Estimated by a model fitted to DFT

Compound  Functional  Work of separation per unit area [J/m^2]
Fd-3m ZrMo2(110) on Pnma CoB(001)  ML-estimated r2SCAN+rVV10  4.81